Machine-learning estimates, not calculations

formula & space group & case & method & result \\
\hline
zincblende GaSb & F$\bar{4}$3m & Ca$_{\mathrm{Ga}}$-H$_{\mathrm{i}}$ pair & ML-HSE06 & association energy (positive = bound) for p-type limit, E$_{F}$ = E$_{v}$ 0.6 eV \\
wurtzite GaN & P6$_{3}$mc & O$_{\mathrm{N}}$-P$_{\mathrm{Ga}}$ pair & ML-HSE06 & association energy (positive = bound) for (O$_{\mathrm{N}}$-P$_{\mathrm{Ga}}$)$^{•••}$ from O$_{\mathrm{N}}^{•}$ + P$_{\mathrm{Ga}}^{••}$ -1.45 eV \\